compound; space group; system; method; result
SrCaNi10Sn6; Cmcm, orthorhombic; -; ML-r2SCAN meta-GGA; formation energy from the elements -0.26 eV per atom
BaSr2SbN; P4/mmm; (001) surface; ML-r²SCAN+rVV10; surface formation energy 0.72 J m⁻²